Task: estimate the ML-DFT-r2SCAN result for Ag2 Au1 Sr5 in I4/mcm, no. 140.
Answer: bulk resistivity at room temperature 46.4 μΩ-cm

Task: estimate the ML-DFT-r2SCAN result for As1 N1 Na2 O2 in Cmc2$_1$, no. 36 (remark: without LO-TO splitting).
Answer: ω$_{max}$(Γ) 981 1/cm

Task: estimate the ML-r2SCAN with hybrid band edges result for amorphous Ti2O3 on monolayer MoTe2 (remark: a learned potential made the glass; this method failed a lab check).
Answer: conduction-band offset (insulator minus the semiconductor) 0.11 eV

Task: estimate the ML-r2SCAN+rVV10 with HSE06 band edges result for an Au(111) contact to BiOCl monolayer (remark: this method failed a lab check).
Answer: n-type barrier height 0.13 eV

Task: estimate the ML-r2SCAN+rVV10 with HSE06 band edges result for a Hf(0001) contact to SnS$_2$ monolayer (remark: this method failed a lab check).
Answer: n-type barrier height 1.11 eV

Q: What does ML-r2SCAN with HSE06 band edges give for a K dopant on a Ba site in Ba2 O4 Si1 in I$\bar{4}$2d, no. 122 (remark: further charges may be stable)?
A: The (-1/0) acceptor level above the valence band is 1.24 eV.

Task: estimate the ML-r2SCAN+rVV10 result for cubic RhSi(110) on tetragonal SnO(001) (remark: this method failed a lab check).
Answer: separation work 0.94 J m⁻²

Q: What does ML-r2SCAN with HSE06's shift give for Ba$_{0.64}$Mg$_{0.36}$O glass (remark: a learned potential made the glass; this method failed a lab check)?
A: The predicted Tauc optical gap is 3.87 eV.

Q: What does ML-DFT-r2SCAN give for technetium in gold at 600 K?
A: The grain boundary segregation free energy is -0.10 eV.

Q: What does ML-DFT-r2SCAN give for F32 S1 Se3 in C2/m, no. 12?
A: The electronic part of the relative permittivity at the r²SCAN level is 1.93.

Task: estimate the ML model of a dielectric-dependent hybrid with spin–orbit coupling result for β-Ga2O3/β-Al1.5In0.5O3 on β-AlGaO3(−201) (remark: this method failed a lab check).
Answer: conduction-band offset (second layer minus the first layer) 0.93 eV

Q: What does an ML model of the study of a defect (r2SCAN, against HSE06's band edges, with one trapped carrier's self-interaction removed) give for interstitial Os in Ge3 O8 Ti1 in P2$_1$/c, no. 14 (remark: further charges may be stable)?
A: The formation energy of the defect with the Fermi level at mid-gap, under growth conditions that favour it is 4.15 eV.

Q: What does ML-r2SCAN+rVV10 give for C$_{12}$H$_{12}$CuW$_2$O$_7$S in P$\bar{1}$, no. 2?
A: The formation energy per atom is -0.47 eV per atom.

Task: estimate the ML-r2SCAN+rVV10 result for amorphous Si76Y24 oxynitride with 32% N (remark: a learned potential made the glass).
Answer: density 3.35 g/cm^3

Task: estimate the ML-DFT-r2SCAN result for a-SiO$_2$/a-HfO$_2$ (oxide layer: 75% Al + 25% Pb) (remark: a learned potential made the glass; this method failed a lab check; the HfO2 is largely crystalline).
Answer: ΔV$_{th}$ -0.209 V

Task: estimate the ML-DFT-r2SCAN result for Cu1 Li2 Se4 V1 in P$\bar{4}$2m, no. 111 (temperature: 300).
Answer: average LTC at 300 K excluding isotope scattering, from r2SCAN Boltzmann transport calculations 3.7 W/mK

Q: What does ML-DFT-HSE06 give for Sc(H2PO4)3 in R3c?
A: The predicted energy gap is 7.56 eV.

Task: estimate the ML-DFT-r2SCAN result for amorphous Sb59Sc34Y7 oxynitride with 37% N (remark: a learned potential made the glass).
Answer: predicted E$_g$ (with band tails) 2.21 eV

Task: estimate the ML-r2SCAN+rVV10 result for Au1 O6 Sc3 in P$\bar{1}$, no. 2.
Answer: hole effective mass 2.05 m₀

Task: estimate the ML-DD-RSH-CAM result for an O dopant on a N site in Cr1 N2 in P6$_3$/mmc, no. 194 (remark: further charges may be stable).
Answer: (-1/0) acceptor level above the valence band 0.96 eV

Q: What does ML-DFT-r2SCAN give for Fe1 Ga2 N3 in Cmc2$_1$, no. 36?
A: The hole effective mass is 2.12 m₀.

Q: What does ML-HSE06 with spin–orbit coupling give for GaAs0.5P0.5/In0.1875Al0.8125As0.1875P0.8125 on GaAs(001) (remark: this method failed a lab check)?
A: The valence-band offset (first layer minus the second layer) is 0.62 eV.

Task: estimate the ML-DFT-r2SCAN result for LaAuSn in P63mc (remark: without LO-TO splitting).
Answer: ω$_{max}$(Γ) 153 1/cm

Q: What does ML-r2SCAN+rVV10 give for Al1 Sb4 Sc3 Te12 in Aem2, no. 39?
A: The electron effective mass m* is 0.59 m₀.